1. In0.8125Al0.125Ga0.0625As/GaSb heterostructure grown on GaSb(001): ML-HSE06 + spin-orbit coupling (remark: this method failed a lab check) barrier height for holes going from In0.8125Al0.125Ga0.0625As to GaSb -0.57 eV
2. Ba9CaSi4O18 (C2/m): ML-DFT (r2SCAN) electronic contribution to the dielectric constant from r2SCAN 3.36